Machine-learning estimates, not calculations

Formula  Functional  Remark  Interface separation energy [J/m²]
PtSn (10-11) [P63/mmc]/Ga2O3 (100) [C2/m] interface  surrogate r2SCAN+rVV10  this method failed a lab check: work of separation  0.83